Compound, Symmetry, System, Theory, Result
AcSiTe3, R-3, temperature: 300, ML-r2SCAN+rVV10, mean κ_lat at 300 K with no phonon–isotope scattering (r2SCAN phonon BTE) 1.23 W m-1 K-1
monoclinic aluminum oxide hydroxide (AlO(OH)), "C2/m, #12", calculated at 300 K, ML-DFT-r2SCAN, lattice thermal conductivity without isotope scattering 32 W m-1 K-1
rhombohedral CaNaAt3, "R3c, #161", temperature: 300, ML-DFT-r2SCAN, mean κ_lat at 300 K with no phonon–isotope scattering (r2SCAN phonon BTE) 0.54 W m-1 K-1
monoclinic Nd2Te3O12, "C2/c, #15", -, ML-DFT-r2SCAN, mean κ_lat at 300 K with no phonon–isotope scattering (r2SCAN phonon BTE) 4.4 W m-1 K-1
monoclinic ErS2, "P21/c, #14", calculated at 300 K, ML-r2SCAN+rVV10, lattice thermal conductivity without isotope scattering 2.91 W m-1 K-1
monoclinic SSe, "C2/m, #12", -, ML-r2SCAN+rVV10, mean κ_lat at 300 K with no phonon–isotope scattering (r2SCAN phonon BTE) 2.54 W m-1 K-1
BaLu2PdO5, Pnma, at 300 K, ML-DFT-r2SCAN, lattice thermal conductivity without isotope scattering 2.24 W m-1 K-1
tetragonal SnCd2GeAs4, "I-4, #82", -, ML-DFT-r2SCAN, mean κ_lat at 300 K with no phonon–isotope scattering (r2SCAN phonon BTE) 7.0 W m-1 K-1